These calculated values have been blurred a little, so none is exact.

For a C–Zn defect pair (C_O–Zn_Ga) in β-Ga2O3 (C2/m), the metastable (1+/0) CTL above the VBM expected from approximate r2SCAN is about 1.37 eV.
For the metastable (2+/1+) CTL above the VBM for interstitial F next to interstitial F in 4H-SiC (P63mc) (remark: the host may rearrange around F_i–F_i(+2)), the approximate HSE06 value is 1.41 eV.
The approximate HSE06 value of the metastable (4+/3+) CTL above the VBM for a N–Si defect pair (N_O–Si_Ge) in rutile GeO2 (P4_2/mnm) (remark: N_O–Si_Ge(+4) has rearranged away from the named sites) is 1.4 eV.
Checked the approximate HSE06 metastable (2+/1+) CTL above the VBM for a F–Y defect pair (F_O–Y_Sn) in α-SnO (remark: F_O–Y_Sn(+2) has rearranged away from the named sites) and got about 0.48 eV.
In approximate HSE06, the metastable (2-/3-) CTL above the VBM associated with a Ga–Si defect pair (Ga_Al–Si_Al) in corundum (Al2O3) (remark: some electrons of Ga_Al–Si_Al(-3) may be the host's own) is 6.66 eV.
Method: approximate HSE06; property: metastable (1-/2-) CTL above the VBM; structure: a Ca–Ga defect pair (Ca_Zr–Ga_Zr) in monoclinic ZrO2 (P2_1/c) (remark: the host may rearrange around Ca_Zr–Ga_Zr(-1)); value: 2.10 eV.
Entry for a F–vacancy defect pair (F_O–V_O) in ZnO: approximate r2SCAN metastable (3+/2+) CTL above the VBM = about 0.26 eV.
What does approximate r2SCAN give for the metastable (0/1-) CTL above the VBM of Ta on Zr's site next to interstitial O in monoclinic ZrO2 (P21/c)? 0.94 eV.
According to approximate HSE06, the metastable (1+/0) CTL above the VBM for interstitial H next to interstitial O in zinc-blende SiGe (F-43m, an ordered alloy) equals 1.2 eV.
For the metastable (2+/1+) CTL above the VBM of a F–N defect pair (F_O–N_O) in cubic Y2O3 (Ia-3), approximate r2SCAN yields about 0.48 eV.
Within approximate r2SCAN, the metastable (5+/4+) CTL above the VBM for a Sn–N defect pair (Sn_Hf–N_i) in monoclinic HfO2 (remark: Sn_Hf–N_i(+5) may not be converged) comes to -0.33 eV.
For a N–Sn defect pair (N_O–Sn_In) in InGaZnO4 (P2/m, an ordered alloy), the metastable (4+/3+) CTL above the VBM at the approximate HSE06 level of theory is about 1.17 eV.
We report the approximate PBE0 metastable (0/1-) CTL above the VBM for Ge on Zr's site in monoclinic ZrO2 (P21/c) as about 3.9 eV.
Going by approximate HSE06, the metastable (1-/2-) CTL above the VBM for a F–N defect pair (F_O–N_O) in HfSiO4 (I4_1/amd) (remark: the host may rearrange around F_O–N_O(-2)) should be about 5.19 eV.
For a C–C defect pair (C_O–C_O) in HfZrO4 (Pc, an ordered alloy) (remark: a level of C_O–C_O may be missing), we find the approximate PBE0 metastable (2+/1+) CTL above the VBM to be about 3.83 eV.
